Predictions of a model fitted to DFT for possibly hypothetical materials (not calculations)

Lithium at the beryllium position (Li_{Be}) in monoclinic ZnBe2Se3 (space group Cc, #9) (in the growth that favours it most) was studied in ML-r2SCAN with HSE06 band edges (remark: further charges may be stable), where its ΔH_f (E_F = E_VBM + E_g/2) equals -0.3 eV.
Within an ML model of the study of a defect (r2SCAN+rVV10, against HSE06's band edges), a hydrogen interstitial defect (H_{i}) in tetragonal NaAg4F5 (space group I4/m, #87) (remark: further charges may be stable) is found to have a defect formation energy at mid-gap under the most favorable growth conditions of 0.6 eV.
Within ML-r2SCAN+rVV10 with HSE06 band edges, interstitial Ba in BaMgAu4F24 (space group Pccm) (in the growth that favours it most) (remark: further charges may be stable) is found to have a ΔH_f (E_F = E_VBM + E_g/2) of 2.4 eV.
Within ML-r2SCAN with HSE06 band edges, a tellurium interstitial (Te_{i}) in orthorhombic cadmium tellurite (space group Pnma, #62) (in the growth that favours it most) (remark: further charges may be stable) is found to have a ΔH_f (E_F = E_VBM + E_g/2) of 4.3 eV.
A phosphorus interstitial defect (P_{i}) in tetragonal tin diselenide (space group I-42d, #122) (in the growth that favours it most) was studied in ML-r2SCAN+rVV10 with HSE06 band edges (remark: further charges may be stable), where its ΔH_f (E_F = E_VBM + E_g/2) equals 1.5 eV.
Within ML-r2SCAN with HSE06 band edges, a nitrogen-site vacancy (V_{N}) in cubic strontium nitride fluoride (space group Fd-3m, #227) (in the growth that favours it most) (remark: further charges may be stable) is found to have a ΔH_f (E_F = E_VBM + E_g/2) of 0.2 eV.
Mg on La's site in BaLa2PtO5 (space group P4/mbm) (in the growth that favours it most) was studied in ML-r2SCAN with HSE06 band edges (remark: further charges may be stable), where its ΔH_f (E_F = E_VBM + E_g/2) equals 0.6 eV.
A sulfur interstitial (S_{i}) in monoclinic Li2Ag4S3 (space group C2/m, #12) (in the growth that favours it most) was studied in ML-r2SCAN with HSE06 band edges (remark: further charges may be stable), where its ΔH_f (E_F = E_VBM + E_g/2) equals 1.2 eV.